Estimated by a model fitted to DFT

With ML-estimated HSE06, we obtain for a nearest-neighbor pair of interstitial Ni and a missing Si atom in diamond cubic Si (Fd-3m) a binding energy at E_F = the valence band's top of 1.2 eV.
Calculations on a nearest-neighbor pair of a F interstitial and Nb on the Ga site in monoclinic Ga2O3 with surrogate HSE06 yield an equilibrium binding energy at the conduction band's bottom of 0.48 eV.
Calculations on the Al_Si-Pt_Si pair in 4H-SiC (P63mc) with ML-estimated HSE06 yield an association energy for Al_Si(-1) + Pt_Si(0) → Al_Si–Pt_Si(-1) of 0.09 eV.
With estimated HSE06, we obtain for the nearest-neighbour pair of an interstitial C atom and substitutional Zr on the Al site in α-Al2O3 a neutral-state association energy of 2.73 eV.
With estimated HSE06, we obtain for an iron atom occupying a hafnium site beside arsenic substituting for hafnium in monoclinic HfO2 a binding energy of the pair in charge state -5 of -0.86 eV.
Calculations on the C_i-K_i complex in wurtzite GaN with ML-estimated HSE06 yield a binding energy in the neutral charge state of 1.33 eV.
With ML-HSE06, we obtain for yttrium substituting for zirconium next to an O_i interstitial in HfZrO4 (Pc) (an ordered alloy) a binding energy (positive if they attract) (between neutral defects) of 0.73 eV.
With estimated HSE06, we obtain for a complex of a Na_Si substitution and Nb replacing a Si atom in alpha-quartz SiO2 an energy gain upon Na_Si(+1) + Nb_Si(+1) → Na_Si–Nb_Si(+2) of 0.51 eV.
With ML-predicted HSE06, we obtain for the nearest-neighbour pair of the Cu_Ga substitutional defect and a single Sr atom replacing Ga in zinc-blende GaAs a charge-conserving binding energy for Cu_Ga(0) + Sr_Ga(-1) → Cu_Ga–Sr_Ga(-1) of 0.38 eV.
Calculations on the nearest-neighbour pair of Nb at a site normally held by In and Mn substituting for Zn in InGaZnO4 (P2/m) (an ordered alloy) with estimated HSE06 yield a binding energy (positive if they attract) (Mn_Zn(0) + Nb_In(+2) → Mn_Zn–Nb_In(+2)) of 0.05 eV.